Wherever a method is named below, the value is a machine-learned estimate of what it would give, not a calculation or measurement. Some random noise has been added.

If ML-predicted r2SCAN is used for substitutional As sitting between the amorphous Si0.9Ge0.1O2 film and the Si(001) surface (remark: an idealized interface; a learned potential made the glass), the resulting segregation energy (final minus initial energy as the dopant leaves the semiconductor interior for the best interface site) is -0.41 eV.
[ML-predicted r2SCAN] The interfacial segregation energy (energy at the preferred interface site, taking the semiconductor interior as zero) for substitutional C on the Si site at the interface of Si(110) with an overlayer of VGe2 (remark: an idealized interface) is -0.4 eV.
The ML-predicted r2SCAN best-site segregation energy (interface minus semiconductor interior) for As on a host lattice site at an interface site in the amorphous Al2Mg2O5/Si(001) stack (remark: an idealized interface; a learned potential made the glass) is -0.3 eV.
For the minimum segregation energy (interface minus semiconductor interior, at the most favourable site) for amorphous Nb2O5 on Si(001) with one W atom in an interstitial position at the interface (remark: an idealized interface; a learned potential made the glass), the ML-predicted r2SCAN value is -0.1 eV.
The bulk-to-interface transfer energy (dopant energy at the best interface site minus that in the semiconductor) obtained with ML-predicted r2SCAN for Ga on a host lattice site sitting between the Yb (fcc) film and the SiGe(110) surface (remark: an idealized interface) is -0.99 eV.
ML-predicted r2SCAN best-site segregation energy for the Ru/Si(111) interface with substitutional Al (remark: an idealized interface): -1.3 eV.
The short answer is that the ML-predicted r2SCAN dopant segregation energy for the Sc_i defect at the SiGe3(001) face beneath a layer of amorphous SiO2 (remark: an idealized interface; a learned potential made the glass) is about -3.9 eV.
With the ML-predicted r2SCAN functional, the segregation energy for substitutional C on the Ge site at the interface that Ge(001) forms with Y5Si3 (remark: an idealized interface) works out to -1.34 eV.
Question: For one Mo atom in an interstitial position at the interface of Lu5Si3 on Ge(001) (remark: an idealized interface), what is the segregation energy (best interface site versus semiconductor bulk, negative values favour pile-up) in ML-predicted r2SCAN? Answer: -3.6 eV.
Modelling interstitial Mn at the junction of amorphous SnO2 and Si(001) (remark: an idealized interface; a learned potential made the glass) with ML-predicted r2SCAN, one finds that the minimum segregation energy (interface minus semiconductor interior, at the most favourable site) is about -0.3 eV.
System: the Ni3Si/SiGe(001) heterointerface hosting an interstitial Pt atom (remark: an idealized interface); functional: ML-predicted r2SCAN; segregation energy (best interface site versus semiconductor bulk, negative values favour pile-up): -2.19 eV.
